A fitted model's guesses for possibly hypothetical materials (not first-principles results).

[ML-DFT-r2SCAN] GeNi3S (space group Pnma, No. 62), (001) surface: E_ads of CO (r2SCAN) = -1.27 eV
[ML-DFT-r2SCAN] Ga2Zr (space group Fd-3m, No. 227), (211) surface: F adsorption energy (r2SCAN) = -2.10 eV
[an ML model of the study of adsorption in HSE06 (starting from r2SCAN+rVV10's structures)] V5Mn4S4 (space group R-3m), (21-37) surface: HSE06 adsorption energy of O = -1.65 eV
[ML-DFT-r2SCAN] NW (space group P-62m, No. 189), (21-31) surface: H adsorption energy (r2SCAN) = -0.93 eV
[an ML model of the study of adsorption in HSE06+D4 (starting from r2SCAN's structures)] InPd14Sb (space group P4/mmm, No. 123), (101) surface: energy of adsorption of hydrogen from D4-corrected HSE06 = -0.80 eV
[ML-RPBE] ZrMn3 (space group Pm-3m), (111) surface: E_ads(C) from RPBE = 1.15 eV
[an ML model of the study of adsorption in HSE06 (starting from r2SCAN's structures)] Y3Mg2Rh3 (space group Cmcm), (023) surface: HSE06 adsorption energy of C = 2.32 eV
[an ML model of the study of adsorption in HSE06+D4 (starting from r2SCAN's structures)] FMo4NbSe16Tc4 (space group Pmm2, No. 25), (112) surface: energy of adsorption of hydrogen from D4-corrected HSE06 = -0.67 eV